Task: estimate the ML-r²SCAN result for Ca2LaNi2 [P21/m, monoclinic].
Answer: largest intraband plasma frequency 2.6 eV

Task: estimate the ML-r²SCAN result for Sc4Pt2InSi [P-6m2, hexagonal].
Answer: inverse volume compressibility 104 GPa